{"formula": "Cs₂MoF₇", "sg": "C2/c", "case": "(1 1 1̄) face", "xc": "ML-r²SCAN+U", "surface energy per unit area [J m-2]": 0.13}
{"formula": "AgHfGeO5", "sg": "C2/c", "xc": "ML-DFT (r2SCAN)", "effective mass of holes [m_0]": 6.0}
{"formula": "AgNb₀.₂₅Ta₀.₇₅O₃/LaIn₀.₇₅Al₀.₂₅O₃ heterostructure, (001) orientation, at the in-plane lattice constant of KNbO₃", "xc": "an ML model of a dielectric-dependent hybrid+SOC", "remark": "this method failed a lab check", "CBM of LaAl₀.₂₅In₀.₇₅O₃ relative to AgTa₀.₇₅Nb₀.₂₅O₃ [eV]": 2.00}
{"formula": "Ca₈Ir₂Ga", "sg": "C2/m", "case": "(1 0 0) face", "xc": "ML-DFT (r2SCAN)", "vacuum work function [eV]": 2.68}
{"formula": "amorphous Ti89Mg11 oxide", "xc": "ML-r²SCAN with HSE06's shift", "remark": "a learned potential made the glass; this method failed a lab check", "predicted Tauc gap [eV]": 4.04}
{"formula": "cadmium thiochromite (CdCr₂S₄)", "sg": "Fd3̄m", "case": "(1 1 1) face", "xc": "ML-DFT (r2SCAN)", "surface energy per unit area [J m-2]": 1.03}
{"formula": "amorphous SiO2/HfO2 with an oxide layer of 75% Te and 25% Na", "xc": "ML-DFT (r2SCAN)", "remark": "a learned potential made the glass; this method failed a lab check; the HfO2 is largely crystalline", "ΔVth [V]": -1.099}
{"formula": "AuAl₅Te₈", "sg": "P4̄2m", "case": "temperature: 300", "xc": "ML-DFT (r2SCAN)", "isotope-pure κph at T = 300 K, averaged over directions (BTE, r2SCAN) [W/m-K]": 1.13}
{"formula": "SrBi₂Ta₂O₉(100) (Cmc2₁) deposited on Bi₂O₂Te(112) (I4/mmm)", "xc": "ML-r²SCAN+rVV10 with HSE06 band edges", "VBM of SrBi₂Ta₂O₉ relative to Bi₂O₂Te [eV]": -2.73}
{"formula": "In0.375Al0.5625Ga0.0625P/In0.625Ga0.375As0.125P0.875 on GaSb(110)", "xc": "ML-HSE06+SOC", "remark": "this method failed a lab check", "VBM of In₀.₃₇₅Al₀.₅₆₂₅Ga₀.₀₆₂₅P relative to In₀.₆₂₅Ga₀.₃₇₅As₀.₁₂₅P₀.₈₇₅ [eV]": -0.21}
{"formula": "RaAg₂GeS₄", "sg": "I4̄2m", "case": "F substituting for S, in the growth that favours it most", "xc": "ML-r²SCAN with HSE06 band edges", "remark": "further charges may be stable", "formation energy ΔEf with the Fermi level at the center of the bandgap [eV]": 1.62}
{"formula": "Ca3SbAs2Rh3", "sg": "Pnma", "xc": "ML-r²SCAN+rVV10", "shear modulus of elasticity [GPa]": 47.5}
{"formula": "Ba₄CrGeS₈", "sg": "Pbcm", "xc": "ML-DFT (r2SCAN)", "electronic dielectric permittivity εel (r2SCAN meta-GGA)": 5.49}
{"formula": "amorphous (Ta₂O₅)₀.₆(HfO₂)₀.₄", "xc": "ML-r²SCAN+rVV10", "remark": "a learned potential made the glass", "energy of formation from the elements [eV atom⁻¹]": -3.18}
{"formula": "cobaltous chloride (CoCl₂)", "sg": "P3̄m1", "case": "at 300 K", "xc": "ML-r²SCAN+U+rVV10", "κ_lat without phonon-isotope scattering [W/m-K]": 6.0}
{"formula": "Zr₃₉Cu₃₉Ni₂₂ glass (at.%)", "xc": "ML-DFT (r2SCAN)", "remark": "a learned potential made the glass; the modulus is about 15% above a fully relaxed glass's", "Young's modulus E [GPa]": 88}